Surrogate-model predictions for materials that may not exist (not first-principles results):

## SrLi10Al6Si2O20 (P-1)
ML-r2SCAN results
hole effective mass: 7.1 mₑ

## SnH11C3BrCl2O (P-1)
ML-r²SCAN+rVV10 results
hole effective mass: 3.6 mₑ

## RbTlSb2Pb4O8 (Pmn2_1)
ML-r²SCAN+rVV10 results
hole effective mass: 1.44 mₑ

## AgAlI4 (I-4)
ML-r²SCAN+rVV10 results
hole effective mass: 1.91 mₑ